ML estimates for materials that may not exist (not first-principles results)

ML-r2SCAN+U+rVV10 gives Li2CuO2 [Immm] a shear modulus of 50 GPa. ML-r2SCAN with HSE06 band edges predicts that a magnesium-on-tellurium antisite defect (Mg(Te)) in Bi2Mg9Te6 [I213] (remark: further charges may be stable) has a (0/1-) defect level above the top of the valence band of 1.69 eV. ML-r2SCAN gives dilute-limit Cu incorporation in β-W a heat of solution with respect to the pure elemental solute of 1.23 eV. ML-r2SCAN gives amorphous Ge–Te–Se (16 at.% Ge, 48 at.% Te and 36 at.% Se) (remark: a learned potential made the glass) a static dielectric constant of 18.2. ML-r2SCAN+rVV10 predicts that amorphous Sr59Fe30O11 at 2.537 g/cm³ (remark: a learned potential made the glass) has a tensile modulus of 37.4 GPa. ML-r2SCAN+rVV10 with HSE06 band edges gives 1L-ZrSe2 in contact with HfTe2 (remark: this method failed a lab check) a Schottky barrier Φn of 0.23 eV. ML-PBEsol predicts that NpCoGe [Pnma] has a shear modulus of 56 GPa. ML-HSE06 predicts that TlHIO [P-1] has an estimated band-gap energy of 2.90 eV. ML-r2SCAN+rVV10 with HSE06 band edges gives 1L-PbI2 in contact with Ag (100) (remark: this method failed a lab check) a Schottky barrier Φn of -0.25 eV. ML-r2SCAN+rVV10 gives CBi2 [P-3] a shear modulus of 16.1 GPa. ML-r2SCAN+U predicts that CoSn4W3F25 [P1] has an effective mass of electrons of 24.8 m0. ML-r2SCAN+rVV10 with HSE06 band edges gives the CaCO3 (10−14)–Ni (111) interface a Schottky barrier Φn of 3.71 eV. ML-r2SCAN+rVV10 gives ZnGa4Bi4Sb2 [C2/m] a ΔEf of 0.04 eV/atom. ML-r2SCAN+rVV10 gives the S-terminated Ti2SC (0001)–Au (001) interface (remark: this method failed a lab check) a work of separation W_sep of 1.44 J m-2. ML-r2SCAN with HSE06 band edges gives a fluorine-on-zinc antisite defect (F(Zn)) in Cs2TlZn2F7 [I4/mmm] (remark: further charges may be stable) a (0/1-) defect level above the top of the valence band of 1.40 eV. ML-r2SCAN gives amorphous Co–Fe–B (52 at.% Co, 20 at.% Fe and 28 at.% B) (remark: a learned potential made the glass; the modulus is about 15% above a fully relaxed glass's) a tensile modulus of 198 GPa.